Task: estimate the ML-r²SCAN+rVV10 shifted to the HSE06 gap result for Sb4S5Cl2 (Pnma, no. 62).
Answer: c-axis refractive index at 589 nm 3.17

Task: estimate the ML-r²SCAN shifted to the HSE06 gap result for PbSbO2I (Cmcm, no. 63).
Answer: c-axis refractive index at 589 nm 2.65

Q: What does ML-r²SCAN+U+rVV10 shifted to the HSE06 gap give for CdMn3Cl8 (R-3m, no. 166)?
A: The c-axis refractive index at 589 nm is 1.82.

Task: estimate the ML-r²SCAN shifted to the HSE06 gap result for Ba3Zn9Ge12W2O42 (Pna2_1, no. 33).
Answer: c-axis refractive index at 589 nm 1.88

Task: estimate the ML-r²SCAN+rVV10 shifted to the HSE06 gap result for Na4SnTe2Se2 (Pnma, no. 62).
Answer: c-axis refractive index at 589 nm 2.70

Q: What does ML-r²SCAN+rVV10 shifted to the HSE06 gap give for RbBiTe2 (R-3m, no. 166)?
A: The c-axis refractive index at 589 nm is 3.69.

Q: What does ML-r²SCAN shifted to the HSE06 gap give for alpha-Zr2N2S?
A: The c-axis refractive index at 589 nm is 3.01.

Task: estimate the ML-r²SCAN shifted to the HSE06 gap result for BiMgO(BO3) (Pnma, no. 62).
Answer: c-axis refractive index at 589 nm 2.02